Estimated by a model fitted to DFT

P63/mmc Lu(0001) grown on P-3m1 ThCu2P2(0001) / surrogate r2SCAN+rVV10 (remark: this method failed a lab check: work of separation) / work of separation (WoS) 2.86 J/m²
P42/mnm RuO2(101) grown on P6/mmm TiB2(0001) / surrogate r2SCAN+rVV10 / work of separation (WoS) 6.33 J/m²
Pm-3m SrTiO3(100) on F-43m AlAs(110) / surrogate r2SCAN+rVV10 / work of separation (WoS) 1.03 J/m²
I4/mmm VNi3(001) grown on C2/m Nb2Se(001) / surrogate r2SCAN+rVV10 / work of separation (WoS) 2.61 J/m²
R-3c NaNO3(10-14) grown on R-3m RbLuO2(10-14) / surrogate r2SCAN+rVV10 / work of separation (WoS) 0.64 J/m²
P63/mmc NbSe2(0001) grown on P63/mmc Ti(10-10) / surrogate r2SCAN+rVV10 / work of separation (WoS) 2.93 J/m²
P-31m Ta2N(0001) grown on Im-3m Mo(100) / surrogate r2SCAN+rVV10 / work of separation (WoS) 5.56 J/m²
Pm-3m FeRh(100) grown on Pnma CaTiO3(001) / surrogate r2SCAN+rVV10 (remark: this method failed a lab check: work of separation) / work of separation (WoS) 2.17 J/m²
P21/m TaSe3(10-2) grown on Fm-3m RbBr(100) / surrogate r2SCAN+rVV10 (remark: this method failed a lab check: work of separation) / work of separation (WoS) 0.21 J/m²
Pm-3m PrB6(111) grown on Cmc21 Si2N2O(010) / surrogate r2SCAN+rVV10 (remark: this method failed a lab check: work of separation) / work of separation (WoS) 1.89 J/m²
Im-3m Cr(100) grown on Pm-3m FeNi3(110) / surrogate r2SCAN+rVV10 / work of separation (WoS) 4.19 J/m²
Pm-3m TiTc(110) grown on Cc Cu2SnS3(010) / surrogate r2SCAN+rVV10 (remark: this method failed a lab check: work of separation) / work of separation (WoS) 3.11 J/m²
P213 CoSi(110) grown on Fm-3m Pd(111) / surrogate r2SCAN+rVV10 / work of separation (WoS) 4.08 J/m²
Cmcm YSi(001) grown on Im-3m Ta(110) / surrogate r2SCAN+rVV10 / work of separation (WoS) 3.09 J/m²
I4/mmm Ba2ZrS4(001) grown on Pnma Sr2Si(100) / surrogate r2SCAN+rVV10 / work of separation (WoS) 0.95 J/m²
R-3m Pt2Te3(0001) grown on P63/mmc NiAs(10-10) / surrogate r2SCAN+rVV10 / work of separation (WoS) 0.53 J/m²